Estimates, from a fitted model

Columns: ML-estimated bulk modulus K [GPa]; ML-estimated formation energy [eV atom⁻¹]; ML-estimated thermal conductivity λ [W/(m K)]; ML-estimated Debye temperature Θ_D [K]
Cd2Mo3O12PbZn2 79 -1.77 1.56 303
Ti3Sn5.32Te1.68 77 -0.44 4.56 240
Zr$_{2}$EuS$_{5}$ 60 -2.04 1.56 285
Ru3SiO8 258 -1.54 11.3 575
Tl3FeSe3 20.6 -0.38 0.474 124
K$_{3}$Sr$_{2}$Br$_{7}$ 18.0 -2.28 1.09 164
Ni2.94Pd0.1Ga0.88Nb0.08 181 -0.28 18.3 413
Cd$_{0.9}$Pb$_{0.1}$ 46.7 0.00 33.8 142
SnAsO$_{4}$ 44.1 -1.64 5.3 301
Ba$_{2}$NaCu$_{2}$(FeO$_{4}$)$_{2}$ 86 -1.90 2.37 356
Ti$_{3}$Sb$_{6.6}$Sn$_{0.4}$ 86 -0.45 2.69 303
Ni$_{8}$H$_{7}$ 186 -0.05 48.5 563
Ni$_{0.11}$Fe$_{0.89}$ 146 -0.01 56 422
Sn$_{2}$InTm$_{2}$ (P4/mbm) 64 -0.66 13.5 204
CdB2S4 55 -0.59 3.22 336
SbCo$_{2}$ 144 -0.06 13.0 329
CoSbPb3O7 95 -1.36 1.25 266
Si5Ir4 217 -0.61 21.2 337
NiSb3 88 -0.17 21.3 239
PrSnH 66 -0.75 3.24 296
Ag0.96Li0.04GaO2 (R-3m) 166 -1.49 5.7 368
Ga$_{4}$Bi (Im$\bar{3}$m) 46.3 0.01 18.5 181
La$_{2}$Fe$_{4}$O$_{9}$ 137 -2.46 4.11 450
Y2Hg7Cl8O6 44.6 -1.41 0.78 158
ZnIn$_{2}$SeS$_{3}$ 42.3 -0.80 2.93 236
HoIn$_{15}$As$_{12}$P$_{4}$ 61 -0.35 4.89 245
SrNb 30.1 0.18 24.7 174
Ce$_{2}$Zr$_{2}$O$_{7}$ (cerium zirconate) 167 -3.85 2.53 489
K(FeAs$_{3}$)$_{4}$ 106 -0.25 3.34 377
K$_{3}$PS$_{3}$O 20.2 -1.52 0.79 226
Mn$_{4}$Ni$_{2}$C (Fd$\bar{3}$m) 140 -0.14 6.4 414
CeP$_{12}$Pd$_{4}$ (Im$\bar{3}$) 119 -0.54 5.7 403